Estimates, from a fitted model

Columns: ML-estimated enthalpy of formation from the elements [eV atom⁻¹]; ML-estimated bulk modulus [GPa]; ML-estimated thermal conductivity [W/(m K)]; ML-estimated shear modulus [GPa]
IrO4Pb2: -1.05 90 1.9 32.8
MnH2TeO5 (C2/c): -1.39 68 2.5 34.7
AlYb: -0.41 52 21 32.5
Cs3H9PdSr2: -0.44 18 1.4 11.7
Al7Nb5: -0.40 150 17 92
ILiNa2Nb2O10: -2.10 73 1.3 42.5
La2Li4O19SiW4: -2.70 90 1.8 42.5
BaTb: 0.00 17 9 10.2
Cl6Cu4S: -0.61 33 0.78 11.5
HO3: -0.03 8 2.6 7.2
BeN3Na3O4Ti3: -2.14 110 3.3 60
HNi2O5P: -1.79 100 4.5 52
NiO6S3: -1.24 31 3.3 21.3
triclinic Cu6S9Sb4 (P1, triclinic): -0.29 48 1.2 23.9
S3SiZn: -0.90 39 2.2 20.7
Rb5NdSi2O8: -2.75 53 0.9 22.6
Br3Tl: -0.58 13 0.43 5.7
TeTiO4: -2.21 70 1.4 40.9
DyCrGa4 (Pbam): -0.41 90 16 60
Li2NRb: -0.21 25 3.0 12.2
Rb4CdI6 (R-3c): -1.48 11 0.41 5.6
TeZn2: -0.32 41 5.7 19.5
La12TiO20: -3.72 120 2.5 49.9
Li0.2Mg0.8: -0.04 31 110 17.5